NH₄MgBr₃ (R3, no. 146) was studied in ML-r²SCAN + spin-orbit coupling, where its spin-splitting parameter α of the valence band equals 0.1130 eV Å.

MgHf₄Mo₅ (P4/mmm, no. 123) was studied in ML-r2SCAN, where its imaginary part of the interband dielectric function at 1 eV equals 37.7.

Co₂RhZnN (P4/mmm, no. 123) was studied in ML-r2SCAN, where its minimum Drude plasma frequency over polarization directions equals 2.60 eV.

La₄Rh₃Pt (Pmm2, no. 25) was studied in ML-r2SCAN, where its Fermi-level density of states equals 0.435 per eV per atom.